Estimated by a model fitted to DFT

Formula  Theory  Remark  Result
Pd₄Se(100)/LaGaO₃(100) stack  surrogate r2SCAN+rVV10  this method failed a lab check: work of separation  interface separation energy 1.4 J/m²
Al(111) coating on δ-MoN-structured MoN(0001)  surrogate r2SCAN+rVV10  this method has passed no lab check, and failed one on pairs that react  work of interfacial separation per unit area 3.1 J/m²
NbGa₃(001)/BaO(100) stack  surrogate r2SCAN+rVV10  this method failed a lab check: work of separation  interface separation energy 1.3 J/m²
Cu₂MgSiS₄(010)/RuP₂(001) stack  surrogate r2SCAN+rVV10  -  interface separation energy 1.2 J/m²
Fe(110)/Ta₂Ni(110) stack  surrogate r2SCAN+rVV10  -  interface separation energy 5.1 J/m²
Cmmm Ta5B6(010) on P4/mmm PdHg(101)  surrogate r2SCAN+rVV10  -  interface separation energy 3 J/m²
Cu(111) coating on rhenium trioxide-structured ReO₃(110)  surrogate r2SCAN+rVV10  this method has passed no lab check, and failed one on pairs that react  work of interfacial separation per unit area 0.9 J/m²
Fd-3m La2Zr2O7(110) on F-43m YNiSb(110)  surrogate r2SCAN+rVV10  -  interface separation energy 1.1 J/m²
rhombohedral CuAlO₂(011̄2)/BiInO₃(100) stack  surrogate r2SCAN+rVV10  -  interface separation energy 1.6 J/m²
Sc₃InN(110)/AlAs(110) stack  surrogate r2SCAN+rVV10  this method failed a lab check: work of separation  interface separation energy 1.6 J/m²
K₂PtCl₆(111)/LaOF(101) stack  surrogate r2SCAN+rVV10  -  interface separation energy 0.6 J/m²
Fd-3m ScNi2(111) on P6/mmm BaAg5(0001)  surrogate r2SCAN+rVV10  -  interface separation energy 2.6 J/m²
I4/mmm NbGa3(101) on Cmcm KCuO2(010)  surrogate r2SCAN+rVV10  this method failed a lab check: work of separation  interface separation energy 0.4 J/m²
YNi₂(100)/VH₂(111) stack  surrogate r2SCAN+rVV10  -  interface separation energy 2.8 J/m²
BaSnF₆(011̄2)/Ag₂BaGeS₄(001) stack  surrogate r2SCAN+rVV10  -  interface separation energy 0.4 J/m²
hexagonal La(0001)/LiPd(101̄0) stack  surrogate r2SCAN+rVV10  -  interface separation energy 3.1 J/m²
P-3m1 SrMg2Sb2(10-11) on I4/mmm RbAgO(110)  surrogate r2SCAN+rVV10  -  interface separation energy 0.6 J/m²
Ba₂CaWO₆(112)/GaAs(110) stack  surrogate r2SCAN+rVV10  -  interface separation energy 1 J/m²
Fm-3m Al(100) on Pmc21 AlInN2(010) [wurtzite (10-10)]  surrogate r2SCAN+rVV10  this method failed a lab check: work of separation  interface separation energy 2.3 J/m²
TiGe₂(010)/Ga(100) stack  surrogate r2SCAN+rVV10  -  interface separation energy 1.7 J/m²
I4/mcm Ni2B(211) on Fm-3m YSe(100)  surrogate r2SCAN+rVV10  -  interface separation energy 2.3 J/m²
V₅Si₃(110)/BeO(112̄0) stack  surrogate r2SCAN+rVV10  this method failed a lab check: work of separation  interface separation energy 1.5 J/m²
Sn(101)/Fe(100) stack  surrogate r2SCAN+rVV10  -  interface separation energy 3 J/m²
CaAg(001)/Pt₂Si(100) stack  surrogate r2SCAN+rVV10  -  interface separation energy 2.4 J/m²